Within ML-r²SCAN, La11Pd4Ga9 [Cmmm, No. 65] is found to have a smallest intraband plasma frequency of 1.5 eV.
Within ML-r²SCAN, Y2ScRh [Pmn21, No. 31] is found to have a smallest intraband plasma frequency of 1.6 eV.
BaTi3Ga5 [P21/m, No. 11] was studied in ML-r²SCAN, where its smallest intraband plasma frequency equals 1.2 eV.
CsW2O6 [I41/amd, No. 141] was studied in ML-r2SCAN+U, where its smallest intraband plasma frequency equals 0.3 eV.
Within ML-r²SCAN, AgPd2Sb2 [Pmmn, No. 59] is found to have a smallest intraband plasma frequency of 4.1 eV.
Within ML-r²SCAN, SrY3Co [C2/m, No. 12] is found to have a smallest intraband plasma frequency of 1.2 eV.
Within ML-r²SCAN, BaMg4Au2 [P42/mnm, No. 136] is found to have a smallest intraband plasma frequency of 3.7 eV.
Within ML-r²SCAN, Zr2Sc12Zn3Ga3Rh15 [P-42m, No. 111] is found to have a smallest intraband plasma frequency of 2.5 eV.
Sr3Cu [Cmcm] was studied in ML-r2SCAN+rVV10, where its smallest intraband plasma frequency equals 2.4 eV.
Ba3SrIrRh [P3m1, No. 156] was studied in ML-r2SCAN+rVV10, where its smallest intraband plasma frequency equals 1.6 eV.
SeLaGa [P4/nmm, No. 129] was studied in ML-r²SCAN, where its smallest intraband plasma frequency equals 2.0 eV.
Within ML-r2SCAN+rVV10, BaRhAuSb2 [P4/nmm, No. 129] is found to have a smallest intraband plasma frequency of 3.0 eV.